Q: What does ML-r2SCAN meta-GGA give for a-HfO$_2$ covered by Sc$_3$Os, with 7 O/nm² at the interface (remark: a learned potential made the glass; this method failed a lab check)?
A: The eWF is 3.37 eV.

Q: What does ML-r2SCAN meta-GGA give for CdLu on amorphous Al2O3 (remark: a learned potential made the glass; this method failed a lab check)?
A: The eWF is 3.41 eV.

Q: What does ML-r2SCAN meta-GGA give for a-HfO$_2$ covered by crystalline WYN$_2$, with 7 O/nm² at the interface (remark: a learned potential made the glass; this method failed a lab check)?
A: The eWF is 3.95 eV.

Task: estimate the ML-r2SCAN meta-GGA result for a-HfO$_2$ covered by crystalline Nb$_3$TaN$_4$, with 7 O/nm² at the interface (remark: a learned potential made the glass; this method failed a lab check).
Answer: eWF 5.25 eV

Task: estimate the ML-r2SCAN meta-GGA result for Si3Cu on amorphous SiO2 (remark: a learned potential made the glass; this method failed a lab check).
Answer: eWF 4.10 eV

Task: estimate the ML-r2SCAN meta-GGA result for a-HfO$_2$ covered by WSi, with 2 O/nm² at the interface (remark: a learned potential made the glass; this method failed a lab check).
Answer: eWF 4.34 eV

Q: What does ML-r2SCAN meta-GGA give for a-Al$_2$O$_3$ covered by RuZr, with 7 O/nm² at the interface (remark: a learned potential made the glass; this method failed a lab check)?
A: The eWF is 4.11 eV.

Q: What does ML-r2SCAN meta-GGA give for a-Al$_2$O$_3$ covered by largely disordered Hf$_3$Cu, with 7 O/nm² at the interface (remark: a learned potential made the glass; this method failed a lab check)?
A: The eWF is 3.52 eV.